Approximate values from a learned model for known or invented materials (not simulated directly):

K(110)/MoN-terminated MoN(11−20) stack by ML-r2SCAN+rVV10 (remark: this method failed a lab check) → wetting angle θ 0 °
Cl6 Np1 Rb1 in R-3, no. 148 by ML-r2SCAN+rVV10 → volume magnetization μ$_{0M}$ 0.11 T
Sc2 Se2 Te1 in Immm, no. 71, neutral missing Te atom (v$_{\mathrm{Te}}$), Te-rich by ML-r2SCAN+rVV10 → defect formation energy without geometry optimisation 3.7 eV
Pt1 Rh4 Tb1 in F-43m, no. 216 by ML-r²SCAN (remark: 4f levels left out) → estimated SOC-corrected band gap 0.0 eV
Be2 Mg1 S3 in Cc, no. 9, Al on the Mg site (Al$_{\mathrm{Mg}}$) by ML-r2SCAN with HSE06 band edges (remark: further charges may be stable) → trap depth E$_{c}$ − E$_{t}$ (+/0) 0.2 eV
Co1 Ir2 La6 Rh1 in R3, no. 146 by ML-r²SCAN → cohesive energy including spin-orbit coupling 5.1 eV/atom
O8 P1 V1 Y2 in I-4m2, no. 119 by ML-r²SCAN → maximum e$_{31}$,f 0.29 C m⁻²
Ag1 Cu1 Ga1 Pd5 Zn3 in P-31c, no. 163 by ML-r²SCAN → elastic tensor component C$_{33}$ 230 GPa